Estimated by a model fitted to DFT

Compound  Theory  Remark  Work of separation [J/m²]
Fm-3m Cu(110) on P-3m1 TiS2(0001)  ML-predicted r2SCAN+rVV10  this method failed a lab check: work of separation  1.65
Cmcm Hf3AlN(001) on P-6m2 MoP(10-10)  ML-predicted r2SCAN+rVV10  -  3.63
monoclinic Sr2Ru3O10(10-1)/tetragonal TaAs(001)  ML-predicted r2SCAN+rVV10  -  5.46
cubic YSe(100)/monoclinic As2Te3(100)  ML-predicted r2SCAN+rVV10  this method failed a lab check: work of separation  0.53
Im-3m Fe(100) on P4/mmm CoPt(001)  ML-predicted r2SCAN+rVV10  -  4.24
cubic TiN(100)/monoclinic BaBiO3(10-1)  ML-predicted r2SCAN+rVV10  this method failed a lab check: work of separation  2.81
orthorhombic Pt2Ge3(100)/cubic Al(110)  ML-predicted r2SCAN+rVV10  -  2.87
tetragonal Ni3P(110)/hexagonal Y5Si3(10-10)  ML-predicted r2SCAN+rVV10  -  2.95
cubic LaRh2(111)/rhombohedral LiRhO2(0001)  ML-predicted r2SCAN+rVV10  this method failed a lab check: work of separation  2.34
tetragonal TiAl(101)/tetragonal Si3Ge(110) [diamond structure (100)]  ML-predicted r2SCAN+rVV10  this method failed a lab check: work of separation  2.68
Pnma CaTiO3(001) on R-3c LaAlO3(11-20)  ML-predicted r2SCAN+rVV10  -  3.41
cubic FeNi3(110)/tetragonal NbIr(101)  ML-predicted r2SCAN+rVV10  -  4.89
cubic PbF2(111)/rhombohedral InSe(0001)  ML-predicted r2SCAN+rVV10  -  0.33
I4/mcm Ta5Ge3(110) on Pm-3m TiTc(110)  ML-predicted r2SCAN+rVV10  -  4.96
hexagonal Ti2GaC(0001)/cubic Cu(100)  ML-predicted r2SCAN+rVV10  -  4.4
tetragonal Pt2Si(101)/cubic SnF3(111)  ML-predicted r2SCAN+rVV10  this method failed a lab check: work of separation  0.52
orthorhombic AlInN2(010) [wurtzite (10-10)]/orthorhombic BaCO3(001)  ML-predicted r2SCAN+rVV10  -  1.24
orthorhombic Ti6Ge5(010)/cubic PdCu3(100)  ML-predicted r2SCAN+rVV10  -  3.32
Sr(001) on TiSi(001) (FeB structure)  ML-predicted r2SCAN+rVV10  this method has passed no lab check, and failed one on pairs that react  1.38
cubic ScPt(111)/cubic RuAl(111)  ML-predicted r2SCAN+rVV10  -  4.34
cubic YZn(100)/cubic Nb3Ge(100)  ML-predicted r2SCAN+rVV10  -  3.54
orthorhombic PtSi(011)/cubic Ir(100)  ML-predicted r2SCAN+rVV10  -  4.39
cubic Mo(110)/cubic CoGa(111)  ML-predicted r2SCAN+rVV10  -  4.78
Si3N4(0001) (β-silicon nitride structure)–AgMg(110) interface  ML-predicted r2SCAN+rVV10  this method failed its lab check  1.72
Fm-3m PtSn2(110) on C2/m TiO(001)  ML-predicted r2SCAN+rVV10  -  1.83
cubic Cu(110)/rhombohedral BiAlO3(11-20)  ML-predicted r2SCAN+rVV10  this method failed a lab check: work of separation  1.42
hexagonal Zr(10-11)/tetragonal TiH2(112)  ML-predicted r2SCAN+rVV10  -  2.75
LaGaO3(100) (orthorhombic perovskite structure)–Os(0001) interface  ML-predicted r2SCAN+rVV10  this method failed a lab check: a work of adhesion's change between two substrates  1.6
monoclinic TaTe2(20-1)/tetragonal CuAl2(211)  ML-predicted r2SCAN+rVV10  -  0.84
rhombohedral Pt2Te3(0001)/trigonal CaCd2As2(0001)  ML-predicted r2SCAN+rVV10  this method failed a lab check: work of separation  0.44
cubic Nb(110)/cubic Y3Al5O12(110)  ML-predicted r2SCAN+rVV10  this method failed a lab check: work of separation  2.12
hexagonal Ni3N(0001)/tetragonal NbGa3(001)  ML-predicted r2SCAN+rVV10  -  3.86